Calculated results with some random noise added

approximate HSE06 gives a single Si atom replacing Hf next to F at an interstitial site in monoclinic HfO2 (remark: some electrons of Si_Hf–F_i(-3) may be the host's own; Si_Hf–F_i can rearrange into a lower defect; some electrons of Si_Hf(-2) may be the host's own; F_i can rearrange into a lower defect) a binding energy (Fermi level at the conduction band's bottom) of 0.09 eV.